Machine-learning estimates, not calculations

{"formula": "Nb(110)–Y₂O₃(110) interface", "xc": "ML-estimated r2SCAN+rVV10", "remark": "this method failed a lab check: a work of adhesion's change between two substrates", "interface separation energy [J m-2]": 1.67}
{"formula": "I4/m Nb4N5(100) on Pm-3n W(111)", "xc": "ML-estimated r2SCAN+rVV10", "work of separation per unit area [J m-2]": 4.32}
{"formula": "Ti₈C₅(011̄2) on Au(100)", "xc": "ML-estimated r2SCAN+rVV10", "work of separation per unit area [J m-2]": 2.83}
{"formula": "cubic BN(110) on ZnSb(010)", "xc": "ML-estimated r2SCAN+rVV10", "work of separation per unit area [J m-2]": 0.38}
{"formula": "α-W(110) on FeRh(100)", "xc": "ML-estimated r2SCAN+rVV10", "work of separation per unit area [J m-2]": 4.92}
{"formula": "Pm-3m CoAl(110) on Fd-3m MgCu2(110)", "xc": "ML-estimated r2SCAN+rVV10", "work of separation per unit area [J m-2]": 3.31}
{"formula": "Sb₂Te₃(0001) on Zr₃GeO₈(001)", "xc": "ML-estimated r2SCAN+rVV10", "work of separation per unit area [J m-2]": 0.33}
{"formula": "fcc Co(111) on V(100)", "xc": "ML-estimated r2SCAN+rVV10", "work of separation per unit area [J m-2]": 4.48}
{"formula": "Pd(100) on Sr₃V₂O₈(0001)", "xc": "ML-estimated r2SCAN+rVV10", "remark": "this method failed a lab check: work of separation", "work of separation per unit area [J m-2]": 0.85}
{"formula": "Yb₃Si₅(101̄1) on Al(110)", "xc": "ML-estimated r2SCAN+rVV10", "work of separation per unit area [J m-2]": 1.78}
{"formula": "Al(110) on Ca₃BiN(110)", "xc": "ML-estimated r2SCAN+rVV10", "remark": "this method failed a lab check: work of separation", "work of separation per unit area [J m-2]": 1.66}
{"formula": "Pm-3m Cu3Au(100) on Pna21 BiInO3(110)", "xc": "ML-estimated r2SCAN+rVV10", "remark": "this method failed a lab check: work of separation", "work of separation per unit area [J m-2]": 1.01}
{"formula": "Ta₂C(0001) on RuAl₂(001)", "xc": "ML-estimated r2SCAN+rVV10", "remark": "this method failed a lab check: work of separation", "work of separation per unit area [J m-2]": 4.64}
{"formula": "Ir(111) on CaMoO₄(101)", "xc": "ML-estimated r2SCAN+rVV10", "remark": "this method failed a lab check: work of separation", "work of separation per unit area [J m-2]": 0.88}
{"formula": "HfN(100) on Mo₃Al₂C(100)", "xc": "ML-estimated r2SCAN+rVV10", "work of separation per unit area [J m-2]": 3.53}
{"formula": "Ru(0001) on YZn(111)", "xc": "ML-estimated r2SCAN+rVV10", "work of separation per unit area [J m-2]": 3.6}
{"formula": "Imma MgB7(011) on Pm-3m CsAu(110)", "xc": "ML-estimated r2SCAN+rVV10", "work of separation per unit area [J m-2]": 1.22}
{"formula": "Na(110)–Ti₂N(101) interface", "xc": "ML-estimated r2SCAN+rVV10", "remark": "this method has passed no lab check, and failed one on pairs that react", "interface separation energy [J m-2]": 1.05}
{"formula": "Mg(101̄0) on Ca₃V₂O₈(100)", "xc": "ML-estimated r2SCAN+rVV10", "remark": "this method failed a lab check: work of separation", "work of separation per unit area [J m-2]": 1.13}
{"formula": "MnF₂(110) on NaCl(110)", "xc": "ML-estimated r2SCAN+rVV10", "work of separation per unit area [J m-2]": 0.48}
{"formula": "TbZn(111) on Nb₂O₅(100)", "xc": "ML-estimated r2SCAN+rVV10", "remark": "this method failed a lab check: work of separation", "work of separation per unit area [J m-2]": 2.72}
{"formula": "Al(110) on Nb₂GaC(0001)", "xc": "ML-estimated r2SCAN+rVV10", "work of separation per unit area [J m-2]": 3.85}
{"formula": "PdTe(101̄0) on CsGeI₃(112̄0)", "xc": "ML-estimated r2SCAN+rVV10", "remark": "this method failed a lab check: work of separation", "work of separation per unit area [J m-2]": 0.3}
{"formula": "P63/mmc Ta3AlC2(0001) on Fm-3m PbF2(111)", "xc": "ML-estimated r2SCAN+rVV10", "remark": "this method failed a lab check: work of separation", "work of separation per unit area [J m-2]": 1.63}
{"formula": "Ac(111) on AgGaSe₂(101)", "xc": "ML-estimated r2SCAN+rVV10", "remark": "this method failed a lab check: work of separation", "work of separation per unit area [J m-2]": 1.85}
{"formula": "Nb₂GaC(0001) on InS(010)", "xc": "ML-estimated r2SCAN+rVV10", "remark": "this method failed a lab check: work of separation", "work of separation per unit area [J m-2]": 3.76}
{"formula": "ZrRh₃(111) on TaP(001)", "xc": "ML-estimated r2SCAN+rVV10", "work of separation per unit area [J m-2]": 5.15}
{"formula": "CuAl₂(110) on HfH₂(112)", "xc": "ML-estimated r2SCAN+rVV10", "work of separation per unit area [J m-2]": 2.25}
{"formula": "Rb₂CaH₄(001) on LiF(100)", "xc": "ML-estimated r2SCAN+rVV10", "work of separation per unit area [J m-2]": 0.14}
{"formula": "P42/ncm AuI(001) on P-4m2 InGaAs2(100) [zincblende (110)]", "xc": "ML-estimated r2SCAN+rVV10", "work of separation per unit area [J m-2]": 0.22}
{"formula": "NbIr₃(110) on Sr₂Ru₃O₁₀(100)", "xc": "ML-estimated r2SCAN+rVV10", "work of separation per unit area [J m-2]": 3.1}
{"formula": "Pb(001)–W₂C(111) interface", "xc": "ML-estimated r2SCAN+rVV10", "remark": "this method has passed no lab check, and failed one on pairs that react", "interface separation energy [J m-2]": 2.02}